This document contains no calculations or measurements, only machine-learned estimates of what each named method would give. Some random noise has been added.

The binding energy of the complex for neutral pair from neutral constituents (isolated defects minus complex) obtained with estimated HSE06 hybrid DFT for F on C's site next to Na on C's site in C (Fd-3m) is 7.1 eV.
For a single Na adatom directly beside Mg occupying one Mo site in single-layer MoS2, the binding energy (energy released when two neutral defects form a neutral pair) expected from estimated HSE06 hybrid DFT is about 2.2 eV.
Note on N on O's site next to Se on O's site in HfZrO4 (Pc, an ordered alloy): binding energy (positive if they attract) (between neutral defects) with estimated HSE06 hybrid DFT is 0.5 eV.
Turning to H on N's site next to Sr on Si's site in beta-Si3N4 (P63/m), the estimated HSE06 hybrid DFT binding energy for neutral defects (positive = bound) amounts to 4.55 eV.
Based on estimated HSE06 hybrid DFT, the pairing energy for neutral pair from neutral constituents (energy cost of separating the pair) for Ru on Sr's site next to interstitial Ti in tetragonal SrTiO3 (I4/mcm) is estimated at about 4.9 eV.
For the complex binding energy (> 0 is attractive) for neutral defects for Co on Mg's site next to interstitial O in MgO (Fm-3m), the estimated HSE06 hybrid DFT value is 3.7 eV.
The estimated HSE06 hybrid DFT value of the binding energy (positive if they attract) (between neutral defects) for N on O's site next to Sb on O's site in hexagonal La2O3 (P-3m1) is 0.5 eV.
Going by estimated HSE06 hybrid DFT, the complex binding energy (energy cost of separating the pair) for neutral pair from neutral constituents for Ni at the Zn position adjacent to the Cl interstitial in cubic ZnS should be 3.3 eV.
Turning to an interstitial oxygen atom next to an interstitial vanadium atom in β-silicon nitride, the estimated HSE06 hybrid DFT complex binding energy for neutral pair from neutral constituents (> 0 is attractive) amounts to 5.90 eV.
With the estimated HSE06 hybrid DFT functional, the binding energy E$_{b}$ (neutral pair from neutral constituents, isolated defects minus complex) for As on C's site next to interstitial Cu in 3C-SiC (F-43m) works out to 0.5 eV.
Our estimated HSE06 hybrid DFT estimate of the binding energy (positive if they attract) (between neutral defects) for Be$_{Sn}$–Au$_{i}$ in α-OSn is 0.6 eV.
